Machine-learning estimates, not calculations

| Crystal | Theory | W_sep [J/m^2] |
|---|---|---|
| CsCl-type VTc(100)/cubic LaMg2(111) | estimated r2SCAN+rVV10 | 3.26 |